Surrogate-model predictions

Q: What does ML-HSE06 give for the Hf_O-Sc_Zr complex in HfZrO4 (Pc) (an ordered alloy)?
A: The binding energy (positive if they attract) (Fermi level at the host's own trapped hole's level) is 1.24 eV.

Q: What does surrogate HSE06 give for a nearest-neighbor pair of zinc substituting for yttrium and silicon replacing an yttrium atom in cubic Y2O3?
A: The binding energy for Si_Y(-1) + Zn_Y(-3) → Si_Y–Zn_Y(-4) is 0.22 eV.